Task: estimate the ML-r2SCAN+rVV10 with HSE06 band edges result for an interstitial H atom (H_i) in zirconium diiodide in P2_1/m (defect formation energy minimized over growth conditions) (remark: further charges may be stable).
Answer: E_f(q = -1, EF = E_VBM) 1.53 eV

Q: What does ML-r2SCAN with HSE06 band edges give for As on S's site in Ag8SiS6 in Pna21 (in the growth that favours it most) (remark: further charges may be stable)?
A: The E_f(q = -1, EF = E_VBM) is 1.78 eV.

Task: estimate the ML-r2SCAN+rVV10 with HSE06 band edges result for O on As's site in AlGaAs2 in P-4m2 (in the growth that favours it most) (remark: further charges may be stable).
Answer: E_f(q = -1, EF = E_VBM) 4.01 eV

Q: What does ML-r2SCAN with HSE06 band edges give for N on Se's site in SrB2Se6 in Cmce (in the growth that favours it most) (remark: further charges may be stable)?
A: The E_f(q = -1, EF = E_VBM) is 3.98 eV.